A fitted model's guesses for real and hypothetical materials (not first-principles results):

Calculations on a film of crystalline Be on ZrO2 with ML-r2SCAN (remark: a learned potential made the glass; this method failed a lab check) yield an effective gate work function φm,eff of 3.92 eV.

Calculations on a film of crystalline Ag3Zn on Al2O3 with ML-r2SCAN (remark: a learned potential made the glass; this method failed a lab check) yield an effective gate work function φm,eff of 4.26 eV.

With ML-r2SCAN, we obtain for a film of WZr on HfSiO4, with 4.5 O/nm² at the interface (remark: a learned potential made the glass; this method failed a lab check) an effective gate work function φm,eff of 4.04 eV.

With ML-r2SCAN, we obtain for crystalline MoAlC2 on amorphous Al2O3 with 4.5 O/nm² between them (remark: a learned potential made the glass; this method failed a lab check) an effective gate work function φm,eff of 4.16 eV.